Machine-learning estimates, not calculations

* monoclinic HfO2 (space group P21/c), substitutional S on the O site with an extra Cr atom between lattice sites as its nearest neighbour: ML-predicted HSE06 (remark: shallow levels aren't counted) location of ε(+8/+7) above the valence band edge 0.45 eV
* 4H-SiC, nearest-neighbor pair of Y on the C site and a F atom occupying a Si site: estimated HSE06 fixed-charge binding energy for F_Si(+2) + Y_C(+2) → F_Si–Y_C(+4) 2.11 eV
* α-Al2O3, nearest-neighbor pair of substitutional fluorine on the oxygen sublattice and calcium at an aluminum site: ML-HSE06 binding energy with pair and constituents neutral 8.02 eV